Values estimated by a neural network for real and hypothetical materials (not calculations).

Compound	Symmetry	Method	ZPVE [meV atom⁻¹]
monoclinic PdGeSe3	C2/m	ML-r2SCAN+rVV10	30.4
BeTeGe2As4	I-4	ML-r²SCAN	37.8
tetragonal CrSn3P4	I-42m	ML-r²SCAN	37.8
tetragonal Sc3W2O9F3	I-4m2	ML-r²SCAN	69.0
Mg5Si2N6	C2/m	ML-r²SCAN	86
trigonal BaRuSbO6	P312	ML-r²SCAN	66.6
CaIr2Si2	P4/nmm	ML-r²SCAN	39.3
triclinic Mg2CrInF10	P-1	ML-r²SCAN	58.0
Y2Sc3Se5	P3m1	ML-r²SCAN	28.5
monoclinic Li7Ca9Ge7H7RuO34	Pc	ML-r²SCAN	95
triclinic Cu2HgSiBiS3	P-1	ML-r²SCAN	34.7
cubic Li9NO3	Pm-3m	ML-r²SCAN	79